Estimates, from a fitted model

# ML-estimated band gap [eV]; ML-estimated formation enthalpy [eV/at.]; ML-estimated bulk modulus [GPa]; ML-estimated mean atomic volume [Å³]; ML-estimated highest phonon frequency ω_max [THz]
LuGaSe2O (Pca21) is 2.40 -1.96 68 20 17.4
NaSiInS4 is 3.34 -0.98 26.0 24 16.0
La3CBr5 is 1.01 -1.93 32.3 31 12.8
gadolinium manganese oxide Gd2Mn2O7 is 1.97 -2.88 203 11.3 20.5
Cs3Bi0.15Sb1.85Br9 is 2.48 -1.31 13.1 38 6.28
BaScCuSe3 is 1.64 -1.70 53 24 7.13
lead tin titanium sulfide PbSn0.5Ti0.5S3 is 1.01 -0.79 36.5 23 11.3
Al0.16Zn0.9Sb0.1Te0.84 is 1.95 -0.55 48.6 28 9.94
Bi1.83Sb0.17Te1.7Se1.3 is 0.24 -0.21 41.3 31 4.80
K2Cd3C8Cl4O10 is 4.01 -1.17 24.6 16.5 47.5
europium tantalum oxide EuTaO4 is 4.40 -3.44 170 12.6 23.9
Gd0.5Y1.5O2Se is 3.46 -3.51 107 17.4 14.2
MgZn2P2 is 1.62 -0.55 72 17.8 9.53
Cs2AgBiBr5.81I0.19 (Fm-3m) is 2.16 -1.25 23.4 36 5.38
CsGdGeS4 is 3.49 -1.50 25.4 28 12.8
NdSr2NbS6 is 1.54 -1.93 66 23 11.9